Task: estimate the ML-r²SCAN+SOC result for Cu2InAlS4 (I-42m, tetragonal).
Answer: r2SCAN band gap with spin-orbit coupling 0.88 eV

Q: What does ML-r²SCAN+SOC give for CsRb2Li3Si3Se9 (P-1, triclinic)?
A: The r2SCAN band gap with spin-orbit coupling is 2.93 eV.

Task: estimate the ML-r²SCAN+SOC result for YbMgH4 (Cmc2_1, orthorhombic).
Answer: r2SCAN band gap with spin-orbit coupling 0.22 eV

Task: estimate the ML-r²SCAN+SOC result for Rb2ScTl3Sb4Te10 (Amm2).
Answer: r2SCAN band gap with spin-orbit coupling 0.49 eV

Task: estimate the ML-r²SCAN+SOC result for TlGe2 (P21/c).
Answer: r2SCAN band gap with spin-orbit coupling 0.12 eV

Task: estimate the ML-r²SCAN+SOC result for BaGeMo2O8 (Pna2_1, orthorhombic).
Answer: r2SCAN band gap with spin-orbit coupling 2.38 eV

Task: estimate the ML-r²SCAN+SOC result for Zn4PS2Br (Pc, monoclinic).
Answer: r2SCAN band gap with spin-orbit coupling 2.34 eV

Task: estimate the ML-r²SCAN+SOC result for Na6ZnHg2Ge3S12 (I-4, tetragonal).
Answer: r2SCAN band gap with spin-orbit coupling 2.38 eV

Q: What does ML-r²SCAN+SOC give for Na2CdAu4S4 (P-1, triclinic)?
A: The r2SCAN band gap with spin-orbit coupling is 2.00 eV.

Task: estimate the ML-r²SCAN+SOC result for KTlBeGeTe4 (I222, orthorhombic).
Answer: r2SCAN band gap with spin-orbit coupling 0.86 eV

Task: estimate the ML-r²SCAN+SOC result for CsKGa2F8 (I-4, tetragonal).
Answer: r2SCAN band gap with spin-orbit coupling 6.68 eV

Task: estimate the ML-r²SCAN+SOC result for KAgCrF5 (C2/c).
Answer: r2SCAN band gap with spin-orbit coupling 2.41 eV

Q: What does ML-r²SCAN+SOC give for Sn2Sr3CdTe6 (C2/m, monoclinic)?
A: The r2SCAN band gap with spin-orbit coupling is 1.06 eV.

Task: estimate the ML-r²SCAN+SOC result for NF4AmCl3 (R3, rhombohedral).
Answer: r2SCAN band gap with spin-orbit coupling 0.78 eV

Q: What does ML-r²SCAN+SOC give for K2LaAcS4 (P2/m, monoclinic)?
A: The r2SCAN band gap with spin-orbit coupling is 2.93 eV.

Task: estimate the ML-r²SCAN+SOC result for PbBi2Te4 (C2/c).
Answer: r2SCAN band gap with spin-orbit coupling 0.16 eV

Task: estimate the ML-r²SCAN+SOC result for CuCd2AlTe4 (I-42m).
Answer: r2SCAN band gap with spin-orbit coupling 1.13 eV

Q: What does ML-r²SCAN+SOC give for C6H12S2N2 (P-1, triclinic)?
A: The r2SCAN band gap with spin-orbit coupling is 3.89 eV.

Task: estimate the ML-r²SCAN+SOC result for Gd(SeO3)F (P-1, triclinic).
Answer: r2SCAN band gap with spin-orbit coupling 4.52 eV

Task: estimate the ML-r²SCAN+SOC result for Ba3Tb4O9 (R32) (remark: 4f levels left out).
Answer: r2SCAN band gap with spin-orbit coupling 3.74 eV

Task: estimate the ML-r²SCAN+SOC result for TlAlBr3Cl (P1, triclinic).
Answer: r2SCAN band gap with spin-orbit coupling 4.21 eV

Q: What does ML-r²SCAN+SOC give for C13H10BrTa5O8 (P1, triclinic)?
A: The r2SCAN band gap with spin-orbit coupling is 1.61 eV.

Q: What does ML-r²SCAN+SOC give for Y4Pa3Se3Br3O8 (P-1, triclinic)?
A: The r2SCAN band gap with spin-orbit coupling is 0.27 eV.

Q: What does ML-r²SCAN+SOC give for LaTa7O12 (P21/c)?
A: The r2SCAN band gap with spin-orbit coupling is 0.72 eV.

Task: estimate the ML-r²SCAN+SOC result for CsCaScSiSe4 (P-1, triclinic).
Answer: r2SCAN band gap with spin-orbit coupling 1.49 eV

Task: estimate the ML-r²SCAN+SOC result for CuBi4Pd2AuO12 (P-1, triclinic).
Answer: r2SCAN band gap with spin-orbit coupling 0.37 eV

Task: estimate the ML-r²SCAN+SOC result for RbAlO2 (Pbca, orthorhombic).
Answer: r2SCAN band gap with spin-orbit coupling 4.72 eV

Task: estimate the ML-r²SCAN+SOC result for Ca4MnS5 (C2/m, monoclinic).
Answer: r2SCAN band gap with spin-orbit coupling 2.48 eV

Task: estimate the ML-r²SCAN+SOC result for Cs3Hf2S11 (C2/c).
Answer: r2SCAN band gap with spin-orbit coupling 2.04 eV

Task: estimate the ML-r²SCAN+SOC result for Sr2HBr2F (P-4m2, tetragonal).
Answer: r2SCAN band gap with spin-orbit coupling 4.82 eV

Task: estimate the ML-r²SCAN+SOC result for Gd3YSc4Bi8O24 (Cm, monoclinic).
Answer: r2SCAN band gap with spin-orbit coupling 2.49 eV

Task: estimate the ML-r²SCAN+SOC result for C26H32N2O8 (P-1).
Answer: r2SCAN band gap with spin-orbit coupling 2.80 eV